Surrogate-model predictions

ML-predicted HSE06 predicts that the complex formed by Mn substituting for Hf and H at an interstitial site in o-HfO2 (space group Pca21) (remark: shallow levels aren't counted) has a transition level below conduction band (+1/0) of 4.28 eV.